{"compound": "LaNb₂Zn₄", "space_group": "#139", "method": "ML-r²SCAN", "elastic constant (C11) [GPa]": 151}
{"compound": "Sr₂Pd₄As₃Ga", "space_group": "#115", "method": "ML-r²SCAN", "width of hyperbolic range [eV]": 0.00}
{"compound": "MnNiRh₂", "space_group": "#123", "method": "ML-r²SCAN", "interband ε2 (0.5 eV)": 100}
{"compound": "Sm₈Si₂Ni₃Te₄S₄", "space_group": "#10", "method": "ML-r2SCAN+rVV10", "elastic constant (C44) [GPa]": 46}
{"compound": "Sc₄ZrC₂S", "space_group": "#6", "method": "ML-r²SCAN", "interband ε2 (1 eV)": 14}
{"compound": "Mg₅Co₃Ir₄Pd", "space_group": "#123", "method": "ML-r²SCAN", "permittivity at 633 nm (ε1)": -6}
{"compound": "Ho₂SiO₄S", "space_group": "#57", "system": "at 300 K", "method": "ML-r²SCAN", "tunnelling percent of conductivity": 10}
{"compound": "SbOF", "space_group": "#14", "method": "ML-r2SCAN + SOC", "r2SCAN gap with the coupling [eV]": 3.8}
{"compound": "Cs₆AuGa₂", "space_group": "#189", "method": "ML-r²SCAN", "resistivity times mean free path along worst axis [×10⁻¹⁶ Ω m²]": 118}
{"compound": "CuAlInTe₄", "space_group": "#82", "method": "ML-HSE06+D3", "magnetic moment [μB/atom]": 0.00}
{"compound": "Y₄In₂Ir₉Pd₃", "space_group": "#164", "method": "ML-r²SCAN", "Debye temperature [K]": 293}
{"compound": "Sr₂GaSbO₆", "space_group": "#14", "system": "at 300 K", "method": "ML-r²SCAN", "isochoric heat capacity [MJ/(m³ K)]": 2.7}